Surrogate-model predictions for materials that may not exist (not simulated directly)

Formula & Space group & System & Functional & Remark & Result \\
\hline
CsPrP4O12 & P21/c & interstitial O & ML-r²SCAN with HSE06 band edges & further charges may be stable; 4f levels left out & trap level Et − Ev (+/0) 1.69 eV \\
amorphous As85Al10Y5 oxide & - & - & ML-r2SCAN & a learned potential made the glass & energy of formation per atom -2.02 eV atom⁻¹ \\